Values estimated by a neural network for known or invented materials (not first-principles results)

We ran ML-r2SCAN on orthorhombic Ba2 Be2 Hg1 (Cmmm, No. 65) and found that its heat of formation is -0.05 eV/atom.

We ran an ML model of a learned potential on amorphous Ge18As14Te68 and found that its density is 5.30 g/cm^3.

When Bi(0001) on ZnGa2O4(001) (spinel structure) is calculated with ML-r²SCAN+rVV10 with HSE06 band edges, the φBn is 1.04 eV.

We ran ML-r²SCAN+rVV10 with HSE06 band edges on BaSrTi2O6(100) [perovskite (110)] grown on PbCl2(001) and found that its valence-band offset (BaSrTi2O6 minus PbCl2) is 0.21 eV.

When trigonal Cr1 O6 Pa1 Ru1 (P-31c, No. 163) is calculated with ML-r²SCAN+U, the hole mass is 3.22 m₀.

When a Se-site vacancy (V_Se) in tetragonal Ag2 La2 O2 S1 Se1 (P4mm, No. 99) is calculated with ML-r²SCAN with HSE06 band edges (remark: further charges may be stable), the (0/−1) thermodynamic transition level above the valence band edge is 2.21 eV.

When the junction between β-Al0.5In0.25Ga1.25O3 and β-In0.25Al0.75GaO3, coherently strained to (010)-oriented β-Ga2O3 is calculated with an ML model of a dielectric-dependent hybrid+SOC (remark: this method failed a lab check), the conduction-band offset (β-Al0.75In0.25GaO3 minus β-Al0.5In0.25Ga1.25O3) is 0.29 eV.

We ran ML-r2SCAN on the (110) surface of Ge2GaP (Pna21) and found that its γ_surf is 0.90 J/m².